Surrogate-model predictions for materials that may not exist (not simulated directly)

According to an ML model of a dielectric-dependent hybrid + spin-orbit coupling, β-Al1.25In0.5Ga0.25O3/β-AlInxGa1−xO3 (x = 0.25) on β-AlIn0.25Ga0.75O3(−201) (remark: this method failed a lab check) has an Ec(second layer) - Ec(first layer) of 0.01 eV.
At the ML-HSEsol level, Ga8Y8As8P7N (P1, triclinic) shows an estimated Eg of 0.62 eV.
According to ML-r²SCAN+rVV10, a (11-24)-oriented surface of MgAlB4 (P6/mmm, hexagonal) has a WF of 3.97 eV.
At the ML model of a dielectric-dependent hybrid + spin-orbit coupling level, SrZrO3/KTa0.75Nb0.25O3 on PbSnO3(001) (remark: this method failed a lab check) shows an Ev(first layer) - Ev(second layer) of -0.55 eV.